Learned estimates of DFT results for known or invented materials (not first-principles results):

We ran ML-r²SCAN+U on orthorhombic Co2 F8 Mn1 Zn1 (Cmmm, orthorhombic) and found that its predicted gap slope with log volume is 1.77 eV.